Surrogate-model predictions

With ML-r2SCAN+rVV10, we obtain for an AlB2-type YSi2(11-20)/Y3Ge4(001) stack a work of separation W_sep of 1.49 J m⁻².

With ML-r2SCAN+rVV10, we obtain for a Bi3Se4(0001)/hexagonal MoTe2(0001) stack (remark: this method failed a lab check: work of separation) a work of separation W_sep of 0.24 J m⁻².

With ML-r2SCAN+rVV10, we obtain for a TmTl(110)/Bi2O2Se(101) stack (remark: this method failed a lab check: work of separation) a work of separation W_sep of 1.88 J m⁻².

Calculations on a NaLuS2(10-14)/MgTe(11-20) stack with ML-r2SCAN+rVV10 yield a work of separation W_sep of 0.41 J m⁻².

With ML-r2SCAN+rVV10, we obtain for a tetragonal MoO2(101)/CoAl(110) stack a work of separation W_sep of 2.55 J m⁻².

With ML-r2SCAN+rVV10, we obtain for F-43m LiAlSi(110) on F-43m GaAs(100) a work of separation W_sep of 1.16 J m⁻².

With ML-r2SCAN+rVV10, we obtain for a PdGa(110)/AlInAs2(100) [zincblende (110)] stack (remark: this method failed a lab check: work of separation) a work of separation W_sep of 1.63 J m⁻².

Calculations on I41md TaAs(001) on F-43m InP(110) with ML-r2SCAN+rVV10 (remark: this method failed a lab check: work of separation) yield a work of separation W_sep of 2.27 J m⁻².